Within an ML model of the study of adsorption in HSE06+D4 (starting from r2SCAN's structures), a (10-11)-oriented surface of ReAu11Mg6Sb12Ge6 (space group P-3, trigonal) is found to have an adsorption energy of hydrogen from HSE06 with the D4 dispersion correction of -0.39 eV.

cubic ZnS(110) on top of cubic Gd2O3(110), fit 2 was studied in ML-r2SCAN+rVV10 with HSE06 band edges (remark: 4f levels left out), where its hole barrier from the film into the substrate equals 1.69 eV.

A (20-1)-oriented surface of C9H8N4 (space group P2_1, monoclinic) was studied in ML-r2SCAN, where its valence band maximum below the vacuum level equals 5.59 eV.

Within ML-r2SCAN, La3Zn on amorphous SiO2 (remark: a learned potential made the glass) is found to have a W_sep (unrelaxed) of 2.77 J/m^2.

Ru in dilute solid solution in Zr (space group P6/mmm, hexagonal) was studied in ML-r2SCAN, where its enthalpy of solution from the pure element equals 0.29 eV.

Ta2MoSi6 (tantalum molybdenum silicide) (space group C222, orthorhombic) was studied in ML-r2SCAN, where its bulk modulus B_0 equals 204 GPa.

Within ML-r2SCAN, paired Er-on-La and La-on-Er antisites in Sm2ErLaP4 (samarium erbium lanthanum phosphide) (space group P2/m, monoclinic) (charge: 0) is found to have a ΔE for site exchange of a nearby atom pair of 0.04 eV.

Within ML-r2SCAN, the (10-2) surface of La3CoSi3 (space group P-1) is found to have an E_vac − E_F of 2.61 eV.

Within ML-r2SCAN, KZn4Sb3O12 (space group R3, rhombohedral) (remark: without LO-TO splitting) is found to have a highest optical phonon frequency at Γ of 718 1/cm.

a CrP2/c-BN(110) Schottky junction was studied in ML-r2SCAN with HSE06 band edges (remark: this method failed a lab check), where its E_c − E_F at the interface equals 3.06 eV.

Within ML-r2SCAN with HSE06's shift, amorphous SiO2-MgO-WO3 (molar ratio 84:12:4) (remark: a learned potential made the glass; this method failed a lab check) is found to have a predicted optical gap E_opt from Tauc extrapolation of 5.41 eV.

Within ML-r2SCAN+rVV10, K2Tl2SnCl6 (potassium thallium tin chloride) (space group C2/m, monoclinic) is found to have a CBM effective mass of 0.68 m₀.